## BiZn$_{16}$Sr$_{2}$ [R3m, no. 160]
ML-r²SCAN results
Drude plasma energy ħΩ_p: 3.88 eV

## Zn$_{6}$Al$_{8}$ZrBa$_{3}$Si$_{2}$ [P-4m2, no. 115]
ML-r²SCAN results
Drude plasma energy ħΩ_p: 3.47 eV

## ScPdTe [R3m, no. 160]
ML-r2SCAN+rVV10 results
Drude plasma energy ħΩ_p: 1.42 eV

## NiSnTa [Cmcm, no. 63]
ML-r²SCAN results
Drude plasma energy ħΩ_p: 3.54 eV

## Au$_{4}$Ni$_{2}$Fe$_{7}$Al$_{8}$ [R-3, no. 148]
ML-r²SCAN results
Drude plasma energy ħΩ_p: 3.57 eV

## TiY$_{7}$GeTe$_{3}$Se$_{6}$ [Pbcm, no. 57]
ML-r²SCAN results
Drude plasma energy ħΩ_p: 1.59 eV

## Ga$_{4}$V$_{4}$Ti$_{3}$SiN$_{5}$ [P3m1, no. 156]
ML-r²SCAN results
Drude plasma energy ħΩ_p: 2.71 eV

## Pt$_{4}$Sn$_{4}$W [P1, no. 1]
ML-r²SCAN results
Drude plasma energy ħΩ_p: 3.21 eV

## Re$_{2}$ScB$_{2}$ [I4/mmm, no. 139]
ML-r²SCAN results
Drude plasma energy ħΩ_p: 4.86 eV

## Co$_{2}$Sc$_{7}$Se$_{2}$ [Imm2, no. 44]
ML-r²SCAN results
Drude plasma energy ħΩ_p: 1.33 eV

## RhCa$_{3}$N$_{3}$ [Cm, no. 8]
ML-r²SCAN results
Drude plasma energy ħΩ_p: 1.43 eV

## CdSn5S8 [F-43m]
ML-r²SCAN results
ħω_p (r²SCAN): 2.01 eV

## Ag$_{7}$Cu$_{21}$Zn$_{20}$P$_{4}$ [P4/mmm, no. 123]
ML-r²SCAN results
Drude plasma energy ħΩ_p: 5.17 eV

## Rh$_{2}$Ag$_{2}$Mg$_{7}$ [Imm2, no. 44]
ML-r²SCAN results
Drude plasma energy ħΩ_p: 4.95 eV

## Hf7Si [Fmmm]
ML-r²SCAN results
Drude plasma energy ħΩ_p: 2.72 eV

## Cu$_{7}$Se$_{4}$ [Pnma, no. 62]
ML-r²SCAN results
Drude plasma energy ħΩ_p: 1.83 eV